Estimated by a model fitted to DFT

A complex of Au at a C site and a V_Si vacancy in 3C-SiC was studied in ML-HSE06, where its binding energy (positive if they attract) (Fermi level at the conduction band's bottom) equals 3.69 eV.